# A fitted model's guesses for real and hypothetical materials

compound, space group, theory, double refraction for 589 nm light
CeNF, P4/nmm, ML-r2SCAN shifted to the HSE06 gap, 0.5
MnSb2PtO8, P1, ML-r2SCAN+U shifted to the HSE06 gap, 0.3
Ra3WO6, Cc, ML-r2SCAN shifted to the HSE06 gap, 0.020
RbKAl2Cl8, R-3, ML-r2SCAN+rVV10 shifted to the HSE06 gap, 0.003
BaNiCuF6, Imma, ML-r2SCAN+U shifted to the HSE06 gap, 0.04
Rb3KCu2Sb2, "Pm, No. 6", ML-r2SCAN+rVV10 shifted to the HSE06 gap, 0.9
FeNiSbS3O, "P3_1, No. 144", ML-r2SCAN+U shifted to the HSE06 gap, 0.8
C8H20N2O4, "P-1, No. 2", ML-r2SCAN+rVV10 shifted to the HSE06 gap, 0.09
Mg2GeSe2S2, "I-4, No. 82", ML-r2SCAN+rVV10 shifted to the HSE06 gap, 0.05
Na3BiSc2Se6, "C2/m, No. 12", ML-r2SCAN+rVV10 shifted to the HSE06 gap, 0.3
C12H26Cl2Sb2O4Sc, "P-1, No. 2", ML-r2SCAN+rVV10 shifted to the HSE06 gap, 0.12
P16H14N8S2, "P2_1/c, No. 14", ML-r2SCAN+rVV10 shifted to the HSE06 gap, 0.18
C3H9Cl3As2, "P2_1/c, No. 14", ML-r2SCAN+rVV10 shifted to the HSE06 gap, 0.11
Rb2PdSb2, Imm2, ML-r2SCAN shifted to the HSE06 gap + SOC, 1.0
Tl4TiO4, Pnma, ML-r2SCAN+rVV10 shifted to the HSE06 gap, 0.09
C4H9CaF2N3O11, "P-1, No. 2", ML-r2SCAN+rVV10 shifted to the HSE06 gap, 0.21
Cs3NaZr2Te3I6, P63/mmc, ML-r2SCAN+rVV10 shifted to the HSE06 gap, 0.4
La4NiO8, Cmmm, ML-r2SCAN+U shifted to the HSE06 gap, 0.22
In2GeSe2, P-3m1, ML-r2SCAN+rVV10 shifted to the HSE06 gap, 0.23
CsCoYTe3, Cmcm, ML-r2SCAN+rVV10 shifted to the HSE06 gap, 0.7
CaBi2NiO6, P21/c, ML-r2SCAN+U shifted to the HSE06 gap, 0.3
Te9H12N2O6, "P1, No. 1", ML-r2SCAN+rVV10 shifted to the HSE06 gap, 0.6
NaLi7V8O24, "P1, No. 1", ML-r2SCAN+rVV10 shifted to the HSE06 gap, 0.10
C10H18O4Sn2, "P-1, No. 2", ML-r2SCAN+rVV10 shifted to the HSE06 gap, 0.14
thallium trifluoride, "Cmcm, No. 63", ML-r2SCAN shifted to the HSE06 gap, 0.05
C3H7Cl2YO2Pb, "P2_1/c, No. 14", ML-r2SCAN shifted to the HSE06 gap + SOC, 0.06
AgGeCrS4, "Imma, No. 74", ML-r2SCAN shifted to the HSE06 gap, 0.21
Co7Si3C14Se14N18, "P1, No. 1", ML-r2SCAN+rVV10 shifted to the HSE06 gap, 0.4
ordered Mg0.2Cd0.8Te, "R3m, No. 160", ML-r2SCAN shifted to the HSE06 gap + SOC, 0.020
Ni3Cl4F2, "Pmn2_1, No. 31", ML-r2SCAN+U shifted to the HSE06 gap, 0.08
K6MnS4, P63mc, ML-r2SCAN+rVV10 shifted to the HSE06 gap, 0.012
RbAg2I2Cl, "P312, No. 149", ML-r2SCAN+rVV10 shifted to the HSE06 gap, 0.05